Estimated by a model fitted to DFT

ML-predicted HSE06 run on monoclinic HfO2, N_i interstitial beside Al replacing a Hf atom finished: binding energy (positive if they attract) (Al_Hf(-1) + N_i(+1) → Al_Hf–N_i(0)) = 1.38 eV
estimated HSE06 run on HfZrO4 [Pc], first-neighbour pair formed by Y substituting for Zr and substitutional Li on the Zr site, an ordered alloy (remark: shallow levels aren't counted) finished: -2/-4 thermodynamic level (from VBM) = 1.95 eV
ML-estimated HSE06 run on rock-salt MgO, In_Mg-C_i pair finished: pair binding energy (In_Mg(+1) + C_i(+1) → In_Mg–C_i(+2)) = -0.48 eV
estimated r2SCAN run on quartz-type GeO2, Mn_i carrying total charge +1 finished: migration energy = 0.48 eV
ML-predicted HSE06 run on corundum (Al2O3), 1NN complex of the Ta-on-Al substitution with an extra Na atom between lattice sites finished: reaction energy gain for Ta_Al(-2) + Na_i(-1) → Ta_Al–Na_i(-3) = 1.71 eV
ML-HSE06 run on cubic Y2O3, nearest-neighbour configuration of substitutional Cu on the Y site and interstitial Cu (remark: shallow levels aren't counted) finished: +2/+1 transition level relative to the CBM (downward) = 4.79 eV
ML-r2SCAN run on W, Na substituting W and migrating via a W vacancy, bcc finished: long-range migration barrier = 2.03 eV
estimated HSE06 run on rhombohedral LaAlO3 [R-3c], B on La's site next to C on La's site finished: energy released by the reaction B_La(+2) + C_La(+2) → B_La–C_La(+4) = 1.11 eV